However they are worded, all statements below give machine-learned estimates of the named method's results, not calculations or measurements. Some random noise has been added.

In the case of As occupying one Si site in the interfacial region of Yb (fcc)/Si (001) (remark: an idealized interface), the solute segregation energy (energy with the dopant at its preferred interface site less that with it in the semiconductor) from surrogate r²SCAN is -1.6 eV.
Within surrogate r²SCAN, the segregation energy (dopant energy at the best interface site minus that inside the semiconductor) for a single N interstitial at an interface site in the V3Si/SiGe (001) stack (remark: an idealized interface) comes to -2.4 eV.
The surrogate r²SCAN result for the interface segregation energy (referenced to the dopant inside the semiconductor, negative if the best interface site attracts it) of an interstitial Pt atom at the plane of contact between Pd2Ge and SiGe (001) (remark: an idealized interface) is -2.0 eV.
If surrogate r²SCAN is used for an interface between ScGa3 (relaxed from COD 1523115) and Si (110) containing interstitial Hf (remark: an idealized interface), the resulting bulk-to-interface segregation energy is about -2.7 eV.
Surrogate r²SCAN predicts the solute segregation energy (energy with the dopant at its preferred interface site less that with it in the semiconductor) for substitutional Be at the interface that Si (110) forms with Sc3RuC4 (relaxed from COD 4302610) (remark: an idealized interface) to be -1.5 eV.
The surrogate r²SCAN result for the interfacial segregation energy of N on a host lattice site at the junction of CaPb3 (relaxed from COD 5910096) and Si (001) (remark: an idealized interface) is about -2.22 eV.
With exchange and correlation described by surrogate r²SCAN, the segregation energy (energy change on moving the dopant from inside the semiconductor to its most stable interface site) for Mo on Ge (111) with a single N interstitial at the interface (remark: an idealized interface) is -2.5 eV.
